Estimated by a model fitted to DFT

Task: estimate the ML-estimated HSE06 result for the Hf vacancy next to a Co interstitial in monoclinic HfO2.
Answer: complex binding energy with E_F at the conduction band's bottom 1.23 eV